Surrogate-model predictions

compound & method & ideal work of separation [J/m^2] \\
\hline
cubic CaS(100)/chalcopyrite-type CuPN2(101) interface & ML-predicted r²SCAN+rVV10 & 1.3 \\